Provenance: each value below was estimated by a machine-learned model emulating the named method, and none was calculated or measured. Some random noise has been added.

At the surrogate r2SCAN level, the segregation energy (energy change on moving the dopant from inside the semiconductor to its most stable interface site) for an interstitial lithium atom placed at the Mg-on-Si(111) interface (remark: an idealized interface) is about -0.33 eV.
In this work, the dopant segregation energy for an extra manganese atom between lattice sites at the boundary between Si(110) and a film of YC2 (remark: an idealized interface) at the surrogate r2SCAN level is -1.76 eV.
Modelling indium occupying one Ge site placed at the TaSi2-on-Ge(111) interface (remark: an idealized interface) with surrogate r2SCAN, one finds that the interface segregation energy (referenced to the dopant inside the semiconductor, negative if the best interface site attracts it) is about -0.69 eV.
Applied to the antimony-on-Si substitution placed at the CuAl (relaxed from COD 9017528)-on-Si(110) interface (remark: an idealized interface), surrogate r2SCAN gives the interface segregation energy (lowest-energy interface site minus semiconductor bulk site) as -0.63 eV.
Using surrogate r2SCAN, we find that the energy of segregation (dopant at the optimal interface site minus dopant in the semiconductor) for one manganese atom in an interstitial position placed at the a-Zr0.9Al0.1O1.95-on-Si(001) interface (remark: an idealized interface; a learned potential made the glass) is -0.1 eV.
Surrogate r2SCAN predicts the segregation energy (minimum dopant energy over interface sites minus its energy within the semiconductor) for an interface between RhSb and Si(001) containing an extra hafnium atom between lattice sites (remark: an idealized interface) to be -2.8 eV.
If you need the dopant segregation energy (best interface site relative to the semiconductor interior, negative if the interface is preferred) for a single sulfur interstitial at an interface site in the VH2/Si(001) stack (remark: an idealized interface), surrogate r2SCAN gives -3.3 eV.
This section concerns zinc on the Si sublattice in the interfacial region of Gd3Si5 (AlB2 type with ordered vacancies)/SiGe(110) (remark: an idealized interface), whose segregation energy (energy change on moving the dopant from inside the semiconductor to its most stable interface site) in surrogate r2SCAN is -1.4 eV.
Applied to a single zirconium interstitial at the plane of contact between VGe2 and Si(001) (remark: an idealized interface), surrogate r2SCAN gives the bulk-to-interface transfer energy (dopant energy at the best interface site minus that in the semiconductor) as about -2.09 eV.
Note that the surrogate r2SCAN best-site segregation energy for the vanadium interstitial at the Cr3Ge/Ge(111) interface (remark: an idealized interface) is about -3.36 eV.
The surrogate r2SCAN data give the interface segregation energy (lowest-energy interface site minus semiconductor bulk site) for the ScIn3/SiGe(001) heterointerface hosting carbon at a site normally held by Si (remark: an idealized interface) as about -0.8 eV.
Going by surrogate r2SCAN, the segregation energy (best interface site versus semiconductor bulk, negative values favour pile-up) for substitutional indium on the Si site at the CuAl/Si(111) interface (remark: an idealized interface) should be about -1.7 eV.
Surrogate r2SCAN puts the segregation energy per dopant atom for one iron atom in an interstitial position at the Sb/Si(001) interface (remark: an idealized interface) at -0.2 eV.
Method: surrogate r2SCAN; property: segregation energy (minimum dopant energy over interface sites minus its energy within the semiconductor); structure: AuCu (relaxed from COD 9004223) on Si(001) with a substitutional boron atom at the interface (remark: an idealized interface); value: -0.5 eV.
We consider substitutional aluminum at the plane of contact between Pt3Si and Ge(001) (remark: an idealized interface), for which the surrogate r2SCAN segregation energy (energy change on moving the dopant from inside the semiconductor to its most stable interface site) is -1.2 eV.
For gallium on a host lattice site at the interface of Si(111) with an overlayer of LaGe (remark: an idealized interface), surrogate r2SCAN gives the energy of segregation (dopant at the optimal interface site minus dopant in the semiconductor) as -1.11 eV.
Estimated dopant segregation energy (best interface site relative to the semiconductor interior, negative if the interface is preferred) for one niobium atom in an interstitial position at the interface that SiGe(110) forms with V (remark: an idealized interface) (surrogate r2SCAN): about -3.2 eV.
Note on an extra ruthenium atom between lattice sites at the interface of Si(111) with an overlayer of IrGa (remark: an idealized interface): dopant segregation energy (positive if the dopant prefers the semiconductor interior to every interface site) with surrogate r2SCAN is -2.1 eV.
